Compound & Symmetry & Method & Remark & Result \\
\hline
Ac(111) (Fm$\bar{3}$m) on top of RbAlF$_{4}$(001) (P4/mbm) & - & ML-r2SCAN+rVV10 & this method failed a lab check & work of separation 0.12 J/m2 \\
V11Co4 & P42/mnm & ML-r2SCAN & - & rigidity modulus 101 GPa \\
ZrO$_{2}$–SiO$_{2}$–MgO glass (87 mol% ZrO$_{2}$, 8 mol% SiO$_{2}$, 5 mol% MgO) & - & ML-r2SCAN+rVV10 & a learned potential made the glass & density 5.20 g/cm3 \\
triclinic Nb$_{4}$CuLa$_{8}$Li$_{3}$O$_{24}$ & P$\bar{1}$ & ML-r2SCANh & - & enthalpy of formation -3.27 eV/atom \\